# Output of a DFT surrogate for materials that may not exist

With ML-r²SCAN, we obtain for Cu2Ge2Au (P-3m1) an elastic constant (C44) of 17.3 GPa.
Calculations on Ho3Ga4Co6Sn2Pd3 (P21/m) with ML-r²SCAN yield an elastic constant (C44) of 55.3 GPa.